Compound, Space group, System, Theory, Remark, Result
monoclinic F₆HPt, C2/m, -, ML-r²SCAN+rVV10, -, B_0 25.1 GPa
ErGa₃/InGaP₂(001) metal-semiconductor junction, -, -, ML-r²SCAN with HSE06 band edges, this method failed a lab check; 4f levels left out, E_c − E_F at the interface 0.59 eV
orthorhombic Ca₃In₂P₄, Pnnm, Ca_In defect, ML-HSE06, further charges may be stable, (0/-) defect level above the top of the valence band 0.00 eV
Ti₅Te₄/AlN(0001) metal-semiconductor junction, -, -, ML-r²SCAN with HSE06 band edges, this method failed a lab check, E_c − E_F at the interface 1.63 eV
tetragonal As₄Ca₂Cr₄Ni₈P, I4/mmm, -, ML-r²SCAN, -, plasma frequency ω_p 2.00 eV
K3Ca2PaSe6, C2/m, -, ML-r²SCAN+rVV10, -, enthalpy of formation -1.88 eV per atom
"MgZnO (Mg content 37.5%)/AlGaN (Al content 43.75%), pseudomorphic on AlN(0001)", -, -, ML-HSE06+SOC, this method failed a lab check, E_c(second layer) - E_c(first layer) 0.42 eV
MoWO3, R3c, -, ML-r²SCAN+U, -, enthalpy of formation -1.76 eV per atom
amorphous 50.8SiO₂–41.1SrO–8.1B₂O₃ (mol%), -, -, ML-r²SCAN+rVV10, a learned potential made the glass, elastic modulus (E) 57 GPa
hexagonal IrSb₂Y₆, P6̄2m, -, ML-r²SCAN, -, G 35.6 GPa
"crystalline Ir₃W/a-HfO₂ interface, with 2 O/nm² at the interface", -, -, ML-r²SCAN, a learned potential made the glass, unrelaxed W_ad 2.44 J m⁻²
monoclinic C₇H₆Cl₂N₂O, P2₁/c, (111) facet, ML-r²SCAN, -, specific surface energy 0.09 J m⁻²